{"compound": "Cd2As2Se7(010) surface", "space_group": "C2/m", "method": "ML-DFT (r2SCAN)", "ionisation energy [eV]": 5.61}
{"compound": "Cd9Ga4Te11(122) surface", "space_group": "Pmm2", "method": "ML-r²SCAN+rVV10", "ionisation energy [eV]": 4.98}
{"compound": "TlLa2BiO6(31-1) surface", "space_group": "C2/m", "method": "ML-DFT (r2SCAN)", "ionisation energy [eV]": 5.09}
{"compound": "Na2Gd2GeRuCl8(010) surface", "space_group": "Imm2", "method": "ML-r²SCAN+D4", "ionisation energy [eV]": 5.08}
{"compound": "Na3Ga(PO4)2(100) surface", "space_group": "P-1", "method": "ML-DFT (r2SCAN)", "ionisation energy [eV]": 6.23}
{"compound": "Hf2SnO5Se", "space_group": "P21/c", "system": "(001) surface", "method": "ML-r²SCAN+rVV10", "ionisation energy [eV]": 6.50}
{"compound": "AlSb2Se3O10F3", "space_group": "P-1", "system": "(010) surface", "method": "ML-r²SCAN+rVV10", "ionisation energy [eV]": 7.53}
{"compound": "Cd(OH)2·H2O(10-10) surface", "space_group": "P31c", "method": "ML-DFT (r2SCAN)", "ionisation energy [eV]": 6.26}